Surrogate-model predictions (not calculations):

[ML-r²SCAN] La10Rh3Pt3 in P-62m: elastic constant (C12) = 51 GPa
[ML-r²SCAN] Ba2LuNbO6 in P2_1/c: elastic constant (C12) = 102 GPa
[ML-r²SCAN] Ti6InGa2 in P42/mnm: elastic constant (C12) = 97 GPa
[ML-r²SCAN] Cu2PSe2S in Cmc2_1: elastic constant (C12) = 44 GPa
[ML-r²SCAN] Rh5Ge7 in I4mm: elastic constant (C12) = 114 GPa
[ML-r²SCAN] La2SnAl2 in P4/mbm: elastic constant (C12) = 41 GPa
[ML-r²SCAN] Nb3ZrC2Se2 in P3m1: elastic constant (C12) = 93 GPa
[ML-r²SCAN] La2ZnPtO6 in P2_1/c: elastic constant (C12) = 144 GPa
[ML-r²SCAN+rVV10] YHoSc4Sb6 in P4/mmm: elastic constant (C12) = 41 GPa
[ML-r²SCAN] HfZr4C5 in I4/mmm: elastic constant (C12) = 118 GPa
[ML-r²SCAN+U] Mn6Hg6SeS2I18 in Fd-3m: elastic constant (C12) = 18 GPa
[ML-r²SCAN] Ca3SnB in I4/mcm: elastic constant (C12) = 20 GPa